Approximate values from a learned model.

- ordered Mg0.25Zn0.75S (space group P-43m), Al-for-Zn substitution: ML-DD-RSH-CAM (remark: further charges may be stable) (0/1-) level relative to the valence band maximum 4.39 eV
- Al2Tl6Ge3Te12 (space group P-6m2), Tl vacancy: ML-r2SCAN+rVV10 with HSE06 band edges (remark: further charges may be stable) (0/1-) level relative to the valence band maximum 0.04 eV
- CdZnTeSe (space group R3m), Zn vacancy: ML-DD-RSH-CAM (remark: further charges may be stable) (0/1-) level relative to the valence band maximum 0.39 eV
- AgIn3P2Se2 (space group P-4m2), C-for-P substitution: ML-DD-RSH-CAM (remark: further charges may be stable) (0/1-) level relative to the valence band maximum 0.07 eV
- Ba6SrZr(BO3)6 (space group R-3), F-for-O substitution: ML-r2SCAN with HSE06 band edges (remark: further charges may be stable) (0/1-) level relative to the valence band maximum 5.09 eV
- La2SiO5 (space group C2/c), P on Si's site: ML-DD-RSH-CAM (remark: further charges may be stable) (0/1-) level relative to the valence band maximum 6.91 eV
- ScNiSb (space group F-43m), O-for-Sb substitution: ML-r2SCAN with HSE06 band edges (remark: further charges may be stable) (0/1-) level relative to the valence band maximum 0.19 eV
- Cu3NbTe4 (space group P-43m), Sb-for-Te substitution: ML-r2SCAN+rVV10 with HSE06 band edges (remark: further charges may be stable) (0/1-) level relative to the valence band maximum 0.25 eV
- Si4B12O13 (space group P-3m1), interstitial H: ML-r2SCAN with HSE06 band edges (remark: further charges may be stable) (0/1-) level relative to the valence band maximum 2.11 eV
- GaN (space group P63mc), Mg on Ga's site: ML-HSE06 (remark: further charges may be stable) (0/1-) level relative to the valence band maximum 0.22 eV
- C6Li7FO2S (space group Pc), vacant Li site: ML-HSE06 (remark: further charges may be stable) (0/1-) level relative to the valence band maximum 0.53 eV
- RbAgSe4 (space group P212121), Sb-for-Se substitution: ML-r2SCAN+rVV10 with HSE06 band edges (remark: further charges may be stable) (0/1-) level relative to the valence band maximum 1.07 eV
- Ca2PtSnO6 (space group P21/c), Al-for-Sn substitution: ML-r2SCAN with HSE06 band edges (remark: further charges may be stable) (0/1-) level relative to the valence band maximum 0.43 eV
- Cu3NbO4 (space group Pnma), W on Nb's site: ML-r2SCAN with HSE06 band edges (remark: further charges may be stable) (0/1-) level relative to the valence band maximum 1.90 eV
- Ba2CaC6O6N6 (space group R-3), Li-for-Ca substitution: ML-r2SCAN with HSE06 band edges (remark: further charges may be stable) (0/1-) level relative to the valence band maximum 1.38 eV
- K4Zr5O12 (space group P-3m1), interstitial H: ML-r2SCAN with HSE06 band edges (remark: further charges may be stable) (0/1-) level relative to the valence band maximum 3.61 eV
- BeSiAs2 (space group Pmc21), Se-for-As substitution: ML-r2SCAN with HSE06 band edges (remark: further charges may be stable) (0/1-) level relative to the valence band maximum 1.41 eV
- Y2O2S (space group P-3m1), B-for-O substitution: ML-HSE06 (remark: further charges may be stable) (0/1-) level relative to the valence band maximum 2.37 eV
- K3GaTe3 (space group P21/c), vacant Te site: ML-r2SCAN+rVV10 with HSE06 band edges (remark: further charges may be stable) (0/1-) level relative to the valence band maximum 2.14 eV
- Ba12Zn4Cu2Sn2O21 (space group C2), vacant Zn site: ML-HSE06 (remark: further charges may be stable) (0/1-) level relative to the valence band maximum 0.76 eV
- Sr2P2Se6 (space group P21/c), vanadium-for-Se substitution: ML-HSE06 (remark: further charges may be stable) (0/1-) level relative to the valence band maximum 1.97 eV
- Ba3As2S6 (space group R3c), As-on-S antisite: ML-r2SCAN with HSE06 band edges (remark: further charges may be stable) (0/1-) level relative to the valence band maximum 1.47 eV
- BeTe (space group P63mc), Li-for-Be substitution: ML-HSE06 (remark: further charges may be stable) (0/1-) level relative to the valence band maximum 0.06 eV
- KNbO2 (space group R3m), interstitial H: ML-r2SCAN with HSE06 band edges (remark: further charges may be stable) (0/1-) level relative to the valence band maximum 1.43 eV
- Nb2S9 (space group P-1), As-for-S substitution: ML-HSE06 (remark: further charges may be stable) (0/1-) level relative to the valence band maximum 0.72 eV
- Cs2Ni3S4 (space group P63/mmc), N-for-S substitution: ML-r2SCAN+rVV10 with HSE06 band edges (remark: further charges may be stable) (0/1-) level relative to the valence band maximum 1.54 eV
- chalcopyrite BeGeP2, vacant P site: ML-r2SCAN with HSE06 band edges (remark: further charges may be stable) (0/1-) level relative to the valence band maximum 1.09 eV
- Na2Al4Zn13S20 (space group C2/m), Na-on-Zn antisite: ML-r2SCAN+rVV10 with HSE06 band edges (remark: further charges may be stable) (0/1-) level relative to the valence band maximum 0.76 eV
- YCuO2 (space group P63/mmc), C-for-O substitution: ML-r2SCAN with HSE06 band edges (remark: further charges may be stable) (0/1-) level relative to the valence band maximum 2.15 eV
- BiScO3 (space group R3m), Sn-for-Bi substitution: ML-HSE06 (remark: further charges may be stable) (0/1-) level relative to the valence band maximum 2.27 eV
- Cu2ZnGeS4 (space group Pmn21), N-for-S substitution: ML-HSE06 (remark: further charges may be stable) (0/1-) level relative to the valence band maximum 0.52 eV
- SiC (space group P63mc), Zn-for-Si substitution: ML-r2SCAN with HSE06 band edges (remark: further charges may be stable) (0/1-) level relative to the valence band maximum 0.61 eV